According to ML-r²SCAN with HSE06 band edges, a HfH2 contact on AlN(10-10) (remark: this method failed a lab check) has an electron barrier of 2.29 eV.
At the ML-r²SCAN+rVV10 with HSE06 band edges level, a vanadium-on-Nb substitution in strontium pyroniobate (Ima2, #46) (remark: further charges may be stable) shows a transition level above valence band (+1/0) of 1.20 eV.
According to ML-RPBE, Sm2NbRh (10-1) (P2_1/m, #11) has an adsorption energy of O by RPBE of -2.50 eV.
At the ML-DFT-r2SCAN level, Mg2CdCo3Sn12Bi5 (Fmm2) shows a phonon-limited resistivity at 300 K of 100 μΩ cm.
At the ML-r²SCAN+rVV10 level, a-(HfO2)0.81(TiO2)0.19 (remark: a learned potential made the glass) shows a formation energy of -3.66 eV/atom.
At the ML model of a dielectric-dependent hybrid+SOC level, LaGaO3/KTa0.25Sb0.75O3 on LaScO3(001) (remark: this method failed a lab check) shows an electron barrier from the first layer into the second of -2.99 eV.
According to ML-r²SCAN+rVV10, C21H17N (P-1, #2) has a shear modulus of 4.75 GPa.
At the ML-DFT-HSE06 level, Rb3BaMg2F9 (P-3m1) shows a predicted band gap of 8.94 eV.
According to ML-DFT-r2SCAN, KCuSi10O21 (P2/c, #13) has a mean lattice thermal conductivity with one isotope of each element at 300 K by the Boltzmann equation in r2SCAN of 1.46 W/(m K).
At the ML-DFT-r2SCAN level, LaRhAsN (110) (P4/nmm, #129) shows a work function of 3.22 eV.
According to ML-DFT-r2SCAN, a LaB6 contact on InAs(001) has an interface energy of 0.84 J/m².
According to ML-r²SCAN with hybrid band edges, Al0.8Si0.2O1.6/In2AsP (remark: a learned potential made the glass; this method failed a lab check) has an electron barrier of 3.61 eV.
At the ML-DFT-r2SCAN level, a dilute V solute in Al (Im-3m) shows a heat of solution from its element of -0.66 eV.
At the ML-r²SCAN+rVV10 level, Os(0001) on MoO2(100) (tugarinovite structure) (remark: this method failed a lab check) shows a work of separation of 2.11 J/m².
At the ML-r²SCAN+rVV10 level, Zn6Ni7 (01-12) (R-3m, #166) shows a work function of 4.60 eV.
At the ML-r²SCAN with HSE06 band edges level, a Pt7Cu contact on Si(111), with Ge segregated at the interface (remark: this method failed a lab check) shows an electron barrier of 0.68 eV.